Output of a DFT surrogate for materials that may not exist.

When a TaO<sub>2</sub>(110) contact to SiO<sub>2</sub>(001) (P4<sub>1</sub>2<sub>1</sub>2) is calculated with ML-r²SCAN+rVV10 with HSE06 band edges (remark: this method failed a lab check), the Φ<sub>Bn</sub> is 3.01 eV.
We ran ML-r²SCAN+rVV10 with HSE06 band edges on hexagonal CdSe(11-20)/BaTe(100) and found that its valence band discontinuity ΔE<sub>v</sub> (positive if higher in the film) is -0.38 eV.